Estimates for ideal, clean interfaces

crystal; functional; remark; work of separation (WoS) [J m⁻²]
hexagonal Pd2Si (10-10)/tetragonal ZrO2 (101) interface; ML-estimated r2SCAN+rVV10; this method failed a lab check: work of separation; 1.48
hexagonal Sr (10-11)/rhombohedral KHoS2 (10-14) interface; ML-estimated r2SCAN+rVV10; this method failed a lab check: work of separation; 1.01
trigonal Pr2O2Se (01-11)/orthorhombic CaBr2 (110) interface; ML-estimated r2SCAN+rVV10; -; 0.42
β-W (111)/hexagonal Co (10-10) interface; ML-estimated r2SCAN+rVV10; -; 5.06
hcp Er (0001)/orthorhombic Fe3Al2Si4 (001) interface; ML-estimated r2SCAN+rVV10; -; 3.88
R-3c LaCuO3(01-12) on F-43m GaN(110); ML-estimated r2SCAN+rVV10; this method failed a lab check: work of separation; 2.06
cubic ZrRu (110)/orthorhombic Ba2ZnAs2 (010) interface; ML-estimated r2SCAN+rVV10; this method failed a lab check: work of separation; 1.45
tetragonal TiAl3 (001)/orthorhombic Pb2OClF (010) interface; ML-estimated r2SCAN+rVV10; this method failed a lab check: work of separation; 0.69
cubic AcH2 (110)/tetragonal BaTiO3 (110) interface; ML-estimated r2SCAN+rVV10; this method failed a lab check: work of separation; 1.93
tetragonal LuVO4 (100)/trigonal Pd3P2S8 (0001) interface; ML-estimated r2SCAN+rVV10; -; 0.19
orthorhombic Rb2ZnCl4 (010)/hexagonal MoTe2 (0001) interface; ML-estimated r2SCAN+rVV10; -; 0.17
B2 HoRh (110)/cubic RuAl (110) interface; ML-estimated r2SCAN+rVV10; -; 3.56